Surrogate-model predictions

When a B₁₃C₂(0001) [R-3m]/SrCl₂(111) [Fm-3m] stack is calculated with surrogate r2SCAN+rVV10 (remark: this method failed a lab check: work of separation), the work of separation is 0.61 J/m2. We ran surrogate r2SCAN+rVV10 on a Co(0001) [P6₃/mmc]/Ru₇B₃(11-20) [P6₃mc] stack and found that its work of separation is 4.75 J/m2. We ran surrogate r2SCAN+rVV10 on a Cu₂SnTe₃(101) [Imm2]/CaMg₂N₂(0001) [P-3m1] stack (remark: this method failed a lab check: work of separation) and found that its work of separation is 0.67 J/m2. When Pnma Ni2Ge(001) on I4/mcm Ta5Ge3(110) is calculated with surrogate r2SCAN+rVV10, the work of separation is 4.49 J/m2.